Estimates, from a fitted model

Columns: ML-estimated nanoindentation hardness [GPa]; ML-estimated highest phonon frequency [cm^-1]; ML-estimated enthalpy of formation from the elements [eV/atom]
Yb0.0196Y0.0004MgSiN2O0.03 is 16.7 1000 -1.42
Tb2MgCo4Si2Ge2 is 7.9 420 -0.64
vanadium digermanide is 7.1 290 -0.17
Zr0.9Y0.1O1.962 is 13.6 740 -3.79
Mg2Fe10O17 is 8.8 700 -1.90
ZrCo5 is 4.82 310 -0.21
EuCu2Si1.52Ge0.48 is 5.3 370 -0.50
TbP4 is 6.2 480 -0.76
Sr2Yb2Co4O11 is 9.4 670 -2.32
Pd8Al3 is 4.21 290 -0.69
Ge2O7Sm2 is 8.3 860 -2.91
Ba3Lu6Co2CuS15 is 3.95 370 -1.94
CaAl3 is 2.99 330 -0.28
Mn2Ir5GeP2 is 8.2 400 -0.46
MnTlCo is 2.62 230 0.11
TaLaFFe is 6.0 360 -1.37
LuCGa3 is 4.43 490 -0.36
Si2P2O is 7.7 790 -1.02
MgMn6As6 is 4.24 290 -0.36
Zr2Sb is 5.2 250 -0.81
AlNiW is 9.2 400 -0.28
CdBi is 0.80 110 0.01
NiAsPt [P4/nmm, no. 129] is 2.84 260 -0.34
BaGa3 is 3.21 200 -0.43